CdF2 (111) covered by Cr (110)
functional: ML-r2SCAN+rVV10
remark: this method failed a lab check
work of separation: 1.64 J/m²

C-terminated MoC (0001) covered by Sb (0001)
functional: ML-r2SCAN+rVV10
remark: this method failed a lab check
work of separation: 1.80 J/m²

W2B (101) covered by Ni (001)
functional: ML-r2SCAN+rVV10
remark: this method failed a lab check
work of separation: 5.21 J/m²

Bi(0001) on ZrO2(210) (polar orthorhombic hafnia structure)
functional: ML-r2SCAN+rVV10
remark: this method failed a lab check
work of separation: 0.48 J/m²

β-gallia-type Ga2O3 (010) covered by NiAl (110)
functional: ML-r2SCAN+rVV10
remark: this method failed a lab check
work of separation: 2.10 J/m²

Cr(110) on Mg2SiO4(100) (olivine structure)
functional: ML-r2SCAN+rVV10
remark: this method failed a lab check
work of separation: 1.17 J/m²

LaB6 (111) covered by Al (111)
functional: ML-r2SCAN+rVV10
remark: this method failed a lab check
work of separation: 1.41 J/m²

La-terminated La2SiO5 (010) covered by Cu (111)
functional: ML-r2SCAN+rVV10
remark: this method failed a lab check
work of separation: 0.88 J/m²

OsO2 (110) covered by Mo (110)
functional: ML-r2SCAN+rVV10
remark: this method failed a lab check
work of separation: 3.94 J/m²

NaTaO3 (120) covered by Fe (110)
functional: ML-r2SCAN+rVV10
remark: this method failed a lab check
work of separation: 1.42 J/m²

Co-terminated CoSi (111) covered by Pt (001)
functional: ML-r2SCAN+rVV10
remark: this method failed a lab check
work of separation: 4.30 J/m²

VC (001) covered by Rh (001)
functional: ML-r2SCAN+rVV10
remark: this method failed a lab check
work of separation: 3.85 J/m²

SrMoO4 (112) covered by Pb (111)
functional: ML-r2SCAN+rVV10
remark: this method failed a lab check
work of separation: 0.38 J/m²

K(110) on TaSi2(0001) (C40 structure)
functional: ML-r2SCAN+rVV10
remark: this method failed a lab check
work of separation: 0.92 J/m²

InTaO4 (010) covered by CuZn (110)
functional: ML-r2SCAN+rVV10
remark: this method failed a lab check
work of separation: 1.18 J/m²

TiAl-terminated Ti3AlN (001) covered by In (101)
functional: ML-r2SCAN+rVV10
remark: this method failed a lab check
work of separation: 2.01 J/m²